Estimates, from a fitted model

The ML-estimated ΔH_f of trigonal uranium(III) oxide (U₂O₃) (P3̄m1), for what it's worth, is -3.44 eV/atom.

The ML-estimated ΔH_f of actinium(III) iodide (AcI₃), for what it's worth, is -1.89 eV/atom.

The ML-estimated ΔH_f of PaSn2Cl9, for what it's worth, is -1.57 eV/atom.